monoclinic Zr₃TeO₈ (space group Pc), substitutional aluminum impurity at the zirconium site (AlZr)
functional: ML-HSE06 hybrid DFT
remark: further charges may be stable
ε(+/0) − E_v: 0.76 eV

tetragonal zinc beryllium selenide ZnBeSe₂ (space group I4̄2d), substitutional iron impurity at the zinc site (FeZn)
functional: ML-HSE06 hybrid DFT
remark: further charges may be stable
ε(+/0) − E_v: 0.37 eV

rhombohedral HfS₂ (hafnium disulfide) (space group R3̄m), substitutional oxygen impurity at the sulfur site (OS)
functional: ML-HSE06 hybrid DFT
remark: further charges may be stable
ε(+/0) − E_v: 0.01 eV

kesterite Ag₂ZnSnTe₄, substitutional antimony impurity at the tin site (SbSn)
functional: ML-r2SCAN+rVV10 with HSE06 band edges
remark: further charges may be stable
ε(+/0) − E_v: 0.43 eV

monoclinic Mg₂P₂O₇ (magnesium pyrophosphate) (space group C2/m), substitutional carbon impurity at the oxygen site (CO)
functional: ML-r2SCAN with HSE06 band edges
remark: further charges may be stable
ε(+/0) − E_v: 2.46 eV

tetragonal beryllium aluminum telluride BeAl₂Te₄ (space group I4̄), tellurium-on-aluminum antisite (TeAl)
functional: ML-HSE06 hybrid DFT
remark: further charges may be stable
ε(+/0) − E_v: 0.75 eV

monoclinic strontium tantalum nitride Sr₂TaN₃ (space group C2/c), substitutional oxygen impurity at the nitrogen site (ON)
functional: ML-HSE06 hybrid DFT
remark: further charges may be stable
ε(+/0) − E_v: 2.89 eV

CdCrO4 (space group P2/c), Cr vacancy
functional: ML-r2SCAN with HSE06 band edges
remark: further charges may be stable
ε(+/0) − E_v: 1.47 eV